All values below are estimates from a machine-learned model of what the named method would give, not calculations or measurements. Some random noise has been added.

For a system consisting of a pair made of Ca at a substitutional site and W at a substitutional site in α-Ge, the estimated HSE06 pairing energy for neutral pair from neutral constituents (positive = bound) is about 2.0 eV.
Method: estimated HSE06; property: trap binding energy (last interstitial only, all species neutral, positive if trapped); structure: a single manganese interstitial added to a vacancy whose nearest neighbours include four Se in diamond cubic silicon (Fd3̄m); value: 0.4 eV.
According to estimated HSE06, the complex binding energy (> 0 is attractive) for neutral defects for a hydrogen interstitial defect neighboring a manganese interstitial defect in C-type Y2O3 equals 1.5 eV.
Entry for the cobalt interstitial at the interface of Si (110) with an overlayer of Pd2Ga (relaxed from COD 8102983) (remark: an idealized interface): estimated r²SCAN dopant segregation energy = -1.6 eV.
System: the gold interstitial sitting between the LaGe film and the SiGe (110) surface (remark: an idealized interface); functional: estimated r²SCAN; best-site segregation energy: -3.67 eV.
The pair binding energy (neutral defects, energy released on pairing) that estimated HSE06 assigns to an interstitial N atom paired with an interstitial vanadium atom in germanium is about 2.61 eV.
Turning to Tl (0001) deposited over 9.7 atoms/nm² of chlorine on NbB (111) (CrB type) (remark: this method has passed no lab check, and failed one on pairs that react), the estimated r2SCAN+rVV10 relaxed film-substrate work of separation amounts to about 0.7 J/m².
The estimated r2SCAN+rVV10 number for the relaxed work of separation (impurity left on the energetically preferred surface) of CuPd (110) on La2SiO5 (-101) (X1 oxyorthosilicate type) with 12.4 atoms/nm² of hydrogen trapped beneath the film (remark: this method failed a lab check: a work of adhesion's change between two substrates) is 0.9 J/m².
Next is substitutional indium on the Si site at the Si (100) face beneath a layer of IrSn (remark: an idealized interface), where estimated r²SCAN puts the interface segregation energy (referenced to the dopant inside the semiconductor, negative if the best interface site attracts it) at -1.2 eV.
If estimated r2SCAN+rVV10 is used for the Al3Sc (111)/Zr-terminated ZrB2 (0001) (aluminium diboride type) interface with a sheet density of 4.4e14 nitrogen atoms per cm² (remark: this method has passed no lab check, and failed one on pairs that react), the resulting relaxed work of adhesion is 3.2 J/m².
Within estimated r²SCAN, the separation energy per unit area (after relaxation, impurity kept on the side that minimizes the energy) for Sb (0001) bonded to Sc2O3 (110) (bixbyite type) with 4.4 atoms/nm² of nitrogen in between (remark: not checked against measurements) comes to 0.1 J/m².
Estimated pair stabilization energy (energy saved by combining two neutral defects into a neutral complex) for an adsorbed aluminum atom adjacent to a single cobalt atom replacing W in 1L WS2 (estimated HSE06): 2.9 eV.
Using estimated r²SCAN, we find that the dopant segregation energy (positive if the dopant prefers the semiconductor interior to every interface site) for arsenic substituting for Ge at the Bi/Ge (111) interface (remark: an idealized interface) is -0.4 eV.
